# ML estimates for materials that may not exist

Within ML-r2SCAN+rVV10, InSe$_{4}$Sr$_{2}$Y in P2/m is found to have an estimated band gap of 0.4 eV.
Within ML-r2SCAN+rVV10, S$_{4}$SbSc in P2$_{1}$/c is found to have an estimated band gap of 0.8 eV.